Neural-network predictions for possibly hypothetical materials

- AgBF4 in P3121: ML-r2SCAN shifted to the HSE06 gap long-wavelength index of refraction 1.449
- RbLiCoBr4 in P21/m: ML-r2SCAN+U+rVV10 shifted to the HSE06 gap long-wavelength index of refraction 1.74
- Sc2UTeO9 in R3m: ML-r2SCAN shifted to the HSE06 gap long-wavelength index of refraction 2.01
- Al8H12N12 in P21/c: ML-r2SCAN+rVV10 shifted to the HSE06 gap long-wavelength index of refraction 1.77
- Ag2O10Sb2TiZr in P-1: ML-r2SCAN shifted to the HSE06 gap long-wavelength index of refraction 2.09
- AtBa2O3Tl in P4/nmm: ML-r2SCAN shifted to the HSE06 gap long-wavelength index of refraction 2.26
- C6H14Cl6N2Pt in R-3m: ML-r2SCAN+rVV10 shifted to the HSE06 gap long-wavelength index of refraction 1.81
- Mg3Cr4(FeO4)6 in P-1: ML-r2SCAN+U shifted to the HSE06 gap long-wavelength index of refraction 2.14